Surrogate-model predictions

{"formula": "Pa-3 PdAs2(110) on Pm-3m TiTc(100)", "xc": "ML-r2SCAN+rVV10", "W_sep [J m-2]": 3.6}
{"formula": "cubic TiN(100) on top of orthorhombic PbZrO3(011)", "xc": "ML-r2SCAN+rVV10", "remark": "this method failed a lab check: work of separation", "W_sep [J m-2]": 1}
{"formula": "monoclinic TaSe3(001) on top of cubic YN(100)", "xc": "ML-r2SCAN+rVV10", "remark": "this method failed a lab check: work of separation", "W_sep [J m-2]": 0.8}
{"formula": "tetragonal Sn(110) on top of L-Mg2NF(101)", "xc": "ML-r2SCAN+rVV10", "remark": "this method failed a lab check: work of separation", "W_sep [J m-2]": 0.66}
{"formula": "Sr(001) deposited on ZrO2-terminated BaZrO3(001)", "xc": "ML-r2SCAN+rVV10", "remark": "this method failed a lab check: a work of adhesion's change between two substrates", "W_sep [J m-2]": 1.35}
{"formula": "hexagonal Ti(0001) on top of monoclinic TaSb2(001)", "xc": "ML-r2SCAN+rVV10", "W_sep [J m-2]": 3.92}
{"formula": "RuAl(110) deposited on TiAl-terminated Ti3AlN(111)", "xc": "ML-r2SCAN+rVV10", "remark": "this method has passed no lab check, and failed one on pairs that react", "W_sep [J m-2]": 4.85}
{"formula": "cubic ScPd3(110) on top of MoSi2-type TaNi2(110)", "xc": "ML-r2SCAN+rVV10", "W_sep [J m-2]": 4.13}
{"formula": "Pb(111) deposited on NaTaO3(001)", "xc": "ML-r2SCAN+rVV10", "remark": "this method failed a lab check: a work of adhesion's change between two substrates", "W_sep [J m-2]": 0.37}
{"formula": "rhombohedral KSmS2(0001) on top of tetragonal La2O2Te(101)", "xc": "ML-r2SCAN+rVV10", "W_sep [J m-2]": 0.95}
{"formula": "Fd-3m Ca2Ta2O7(100) on P63mc AlN(11-20)", "xc": "ML-r2SCAN+rVV10", "W_sep [J m-2]": 1.65}
{"formula": "Cmcm CaTi2O4(010) on C2/m Ni3Sn4(001)", "xc": "ML-r2SCAN+rVV10", "W_sep [J m-2]": 1.6}
{"formula": "L12 Ni3Si(100) on top of cubic V3Sn(100)", "xc": "ML-r2SCAN+rVV10", "W_sep [J m-2]": 4.86}
{"formula": "β-Mo2N(100) on top of L10 NbIr(110)", "xc": "ML-r2SCAN+rVV10", "W_sep [J m-2]": 4.6}
{"formula": "orthorhombic RuSb2(110) on top of cubic NaBr(100)", "xc": "ML-r2SCAN+rVV10", "W_sep [J m-2]": 0.25}
{"formula": "monoclinic YTaO4(010) on top of rhombohedral RbErO2(10-14)", "xc": "ML-r2SCAN+rVV10", "W_sep [J m-2]": 0.99}
{"formula": "R-3m As(0001) on P42/mnm MoO2(101)", "xc": "ML-r2SCAN+rVV10", "W_sep [J m-2]": 0.76}
{"formula": "cubic Fe(110) on top of tetragonal Bi2O2Se(101)", "xc": "ML-r2SCAN+rVV10", "remark": "this method failed a lab check: work of separation", "W_sep [J m-2]": 1.63}
{"formula": "Be(0001) deposited on CoSi(001)", "xc": "ML-r2SCAN+rVV10", "remark": "this method has passed no lab check, and failed one on pairs that react", "W_sep [J m-2]": 3.07}
{"formula": "P63/mmc Ti2InN(0001) on P63mc GaN(10-10)", "xc": "ML-r2SCAN+rVV10", "remark": "this method failed a lab check: work of separation", "W_sep [J m-2]": 3.93}
{"formula": "fcc Au(111) on top of hexagonal Zr3Al3C5(0001)", "xc": "ML-r2SCAN+rVV10", "W_sep [J m-2]": 2.95}
{"formula": "rhombohedral NiS(10-11) on top of fcc Ag(111)", "xc": "ML-r2SCAN+rVV10", "W_sep [J m-2]": 1.29}
{"formula": "Pnma HfSi(210) on Pbca HfO2(001)", "xc": "ML-r2SCAN+rVV10", "remark": "this method failed a lab check: work of separation", "W_sep [J m-2]": 2.08}
{"formula": "trigonal IrGe4(10-10) on top of tetragonal AgTcO4(101)", "xc": "ML-r2SCAN+rVV10", "remark": "this method failed a lab check: work of separation", "W_sep [J m-2]": 0.95}